Surrogate-model predictions

cubic LaH2(111) on a face-centered cubic Pt(100) substrate
functional: ML-estimated r2SCAN+rVV10
work of separation: 4.04 J/m^2

hexagonal Nb3Te4(10-10) on a tetragonal SrMoO4(001) substrate
functional: ML-estimated r2SCAN+rVV10
remark: this method failed a lab check: work of separation
work of separation: 0.95 J/m^2

Sr-terminated SrZrO3(101) (orthorhombic perovskite type) with a Ce(111) overlayer
functional: ML-estimated r2SCAN+rVV10
remark: this method failed a lab check: a work of adhesion's change between two substrates
work of separation: 1.27 J/m^2

hexagonal Co(10-11) on an α-Al(110) substrate
functional: ML-estimated r2SCAN+rVV10
work of separation: 3.52 J/m^2

hexagonal PtSn(10-10) on a cubic Li2AgSb(110) substrate
functional: ML-estimated r2SCAN+rVV10
remark: this method failed a lab check: work of separation
work of separation: 1.24 J/m^2

scheelite-type CaWO4(101) on an orthorhombic MgB7(001) substrate
functional: ML-estimated r2SCAN+rVV10
work of separation: 1.13 J/m^2

hexagonal Hf(0001) on a cubic ZrC(100) substrate
functional: ML-estimated r2SCAN+rVV10
work of separation: 3.24 J/m^2

Im-3m Mo(110) on R-3m Pt2Te3(0001)
functional: ML-estimated r2SCAN+rVV10
work of separation: 2.12 J/m^2